Output of a DFT surrogate for known or invented materials

Calculations on P-3m1 CaCd2As2(0001) on Pm-3m HfIr3(100), fit 2 with ML-r²SCAN+rVV10 (remark: this method failed a lab check) yield an interfacial work of separation of 2.80 J m⁻². Calculations on a (1 0 2)-oriented surface of monoclinic Ba6P2NS in P21/c with ML-r²SCAN+rVV10 yield a work function Φ of 2.23 eV. With ML-DFT (r2SCAN), we obtain for the crystalline MoC/ZrO2 interface, interfacial oxygen 2 nm⁻² (remark: a learned potential made the glass) an unrelaxed work of separation of 3.08 J m⁻². With ML-DFT (r2SCAN), we obtain for a neutral O vacancy in BiHfTaO6 in P-31c (O-rich) a ΔE_f of 5.18 eV. Calculations on the neutral S vacancy (Vac(S)) in tetragonal KTi2VS6 in P4mm (S-rich) with ML-DFT (r2SCAN) yield a ΔE_f of 1.65 eV. Calculations on H34C17S17BrN4Cl in P-1 (temperature: 300) with ML-r²SCAN+rVV10 yield an average LTC at 300 K excluding isotope scattering, from r2SCAN Boltzmann transport calculations of 0.93 W/(m·K). Calculations on the (10-14) surface of GdNiH3 in R-3c with ML-RPBE yield a H adsorption energy (RPBE) of -0.30 eV. Calculations on the interface between In(101) and MoN(0001) with ML-r²SCAN+rVV10 (remark: this method failed a lab check) yield an interfacial work of separation of 1.78 J m⁻². With ML-r²SCAN+rVV10, we obtain for a (1 1 0)-oriented surface of orthorhombic BaCaCdP2 in Cmc21 (from the bulk band edges) an ionization energy of 3.25 eV. With ML-r²SCAN+rVV10, we obtain for monolayer PtS2 on Cu(110) an unrelaxed work of separation W_sep of 1.43 J m⁻². With ML-HSE06 with spin–orbit coupling, we obtain for the In0.375Ga0.625As0.5625Sb0.4375/AlP heterojunction grown on GaSb(001) (remark: this method failed a lab check) a conduction band step from In0.375Ga0.625As0.5625Sb0.4375 to AlP of 0.10 eV. With ML-DFT (r2SCAN), we obtain for a (1 0 1)-oriented surface of orthorhombic TlY(SeO3)2 in Pnma (from the bulk band edges) an ionization energy of 6.05 eV. Calculations on a (1 1 0)-oriented surface of tetragonal Mg7Au2In in I4/mmm with ML-DFT (r2SCAN) yield a work function Φ of 3.79 eV. With ML-r²SCAN with HSE06 band edges, we obtain for the YTe/AlGaSb2(001) interface (remark: this method failed a lab check) an n-type Schottky barrier of 0.47 eV. With ML-DFT (r2SCAN), we obtain for monoclinic CsAg2CdAlS4 in C2/c an effective hole mass of 1.23 m0. Calculations on a (0 0 1)-oriented surface of monoclinic KNaLiBr3 in P21/m (from the bulk band edges) with ML-r²SCAN+rVV10 yield an ionization energy of 6.64 eV. Calculations on the interface between CoAl(110) and WO3(−101) with ML-r²SCAN+rVV10 (remark: this method failed a lab check) yield an interfacial work of separation of 0.92 J m⁻². Calculations on rhombohedral Ta6MnAl2Cr3Si3 in R3m with ML-r²SCAN, quasi-harmonic to first order yield a mean linear thermal expansion coefficient at 300 K from r2SCAN of 6.4 10⁻⁶/K. With ML-hybrid DFT (HSE06), we obtain for Zr on Y's site in YTaO4 in C2/c (remark: further charges may be stable) a transition level ε(+1/0) measured from the VBM of 4.91 eV. With ML-r²SCAN+rVV10, we obtain for a (1 0 0)-oriented surface of orthorhombic CsDy3Se5 in Pnma (remark: 4f levels left out) an ionization energy of 4.16 eV. Calculations on Pd4PtAu4 in I4/mmm with ML-DFT (r2SCAN) yield a formation energy of -0.05 eV/atom. Calculations on tetragonal CrTiTe5 in P4/n with ML-r²SCAN+U+rVV10 yield a shear modulus μ of 17.2 GPa. With ML-DFT (r2SCAN), we obtain for cubic Sc2CoPt in Fm-3m a plasma frequency ω_p of 4.41 eV. With ML-HSE06 with spin–orbit coupling, we obtain for In0.125Al0.875Sb/In0.4375Ga0.5625As0.375Sb0.625 on Al0.0625Ga0.9375Sb(001) (remark: this method failed a lab check) a conduction band step from In0.125Al0.875Sb to In0.4375Ga0.5625As0.375Sb0.625 of -0.93 eV.